Estimated by a model fitted to DFT

Formula  Symmetry  Case  Functional  Remark  Result
4H-SiC  P63mc  B on Si's site next to Mg on Si's site  estimated HSE06  shallow levels aren't counted  transition level below conduction band (-1/-2) 1.94 eV
m-hafnium oxide  -  Al_{Hf}-Co_{i}  ML-HSE06  shallow levels aren't counted  transition level below conduction band (-1/-2) 0.33 eV
gallium nitride (GaN)  -  Cl_{N}-Te_{N}  surrogate HSE06  shallow levels aren't counted  transition level below conduction band (+3/+1) 0.58 eV
monoclinic ZrO2  P21/c  In on Zr's site next to Re on Zr's site  surrogate HSE06  shallow levels aren't counted  transition level below conduction band (+2/+1) 2.85 eV